Provenance: each value below was estimated by a machine-learned model emulating the named method, and none was calculated or measured. Some random noise has been added.

The estimated HSE result for the binding energy of the complex for neutral defects (isolated defects minus complex) of a vacancy of O next to Al on Sc's site in cubic Sc2O3 (Ia-3) is about 0.23 eV.
When the Se_Ge–Mo_Ge complex in Ge is treated with estimated HSE, the pairing energy for neutral pair from neutral constituents (positive means attraction) is 1.8 eV.
Here the segregation energy (negative when the best interface site is more stable than a site inside the semiconductor) for the La5Si3/Si(001) interface with a single Na interstitial (remark: an idealized interface) is given by estimated r²SCAN as about -1.1 eV.
The relaxed work of separation (impurity left on the energetically preferred surface) for the Ru(0001)/Ta2C(01-12) interface with 5.5 atoms of N per square nanometre (remark: this method has passed no lab check, and failed one on pairs that react), according to estimated r2SCAN+rVV10, is about 3.60 J m⁻².
Using estimated HSE, we find that the complex binding energy (positive if bound) for neutral pair from neutral constituents for the Tiᵢ–S(O) pair in cuprite Cu₂O is 0.0 eV.
Density functional theory with estimated r²SCAN puts the best-site segregation energy for an interstitial Cr atom at the junction of Y3Si5 (AlB2 type with ordered vacancies) and Ge(111) (remark: an idealized interface) at about -3.03 eV.
Property: association energy (positive = bound) for neutral pair from neutral constituents; system: the B–Cr complex (B_Si–Crᵢ) in zincblende Si₀.₅Ge₀.₅ (an ordered alloy); estimated HSE value: 1.4 eV.
According to estimated HSE, the binding energy of the complex (neutral defects, > 0 is attractive) for a N monovacancy neighboring N-site Te in wurtzite aluminum nitride equals about 1.6 eV.
Q: What is the estimated r²SCAN segregation energy for substitutional P on the Si site at the interface that Si(110) forms with RhSi (FeSi type) (remark: an idealized interface)? A: -1.2 eV.
For silver at an interstitial site next to a native oxygen interstitial (Ag_i–O_i) in rutile tin dioxide, we find the estimated HSE complex binding energy (positive if bound) for neutral defects to be 0.9 eV.
